Estimated by a model fitted to DFT

With ML-r2SCAN+rVV10, we obtain for a cubic SrPd$_{2}$ (111)/cubic Pb (111) junction an interface separation energy of 1.69 J/m^2.
Calculations on P63/mmc Mo2GaC(10-10) on Pnma GdAlO3(001) with ML-r2SCAN+rVV10 (remark: this method failed a lab check: work of separation) yield an interface separation energy of 1.12 J/m^2.
With ML-r2SCAN+rVV10, we obtain for a hexagonal MoP (10-11)/orthorhombic ZrSi$_{2}$ (001) junction an interface separation energy of 3.16 J/m^2.
Calculations on an orthorhombic Cu$_{3}$Al (001)/cubic Nb (100) junction with ML-r2SCAN+rVV10 yield an interface separation energy of 3.42 J/m^2.
With ML-r2SCAN+rVV10, we obtain for a cubic ScAl$_{3}$ (111)/cubic ThSe (100) junction an interface separation energy of 1.51 J/m^2.
Calculations on P63/mmc Tl(10-11) on R-3m ScAlCO(01-12) with ML-r2SCAN+rVV10 (remark: this method failed a lab check: work of separation) yield an interface separation energy of 0.7 J/m^2.
With ML-r2SCAN+rVV10, we obtain for Pnma PtGe(101) on P4/mmm MnGa(001) an interface separation energy of 3.29 J/m^2.
Calculations on a tetragonal Ga$_{2}$AsP (001) [zincblende (100)]/orthorhombic SiS$_{2}$ (110) junction with ML-r2SCAN+rVV10 yield an interface separation energy of 0.2 J/m^2.